Estimates, from a fitted model

Figure 3. Structure of Li2Mo2NiO8, whose ML-estimated highest optical phonon frequency is 1014 cm⁻¹.
Figure 3. Structure of CuNSe2, whose ML-estimated highest optical phonon frequency is 888 cm⁻¹.
Figure 3. Structure of MnO3Tc, whose ML-estimated highest optical phonon frequency is 629 cm⁻¹.
Figure 3. Structure of Cs2SCl6, whose ML-estimated highest optical phonon frequency is 365 cm⁻¹.
Figure 3. Structure of BO4V, whose ML-estimated highest optical phonon frequency is 1191 cm⁻¹.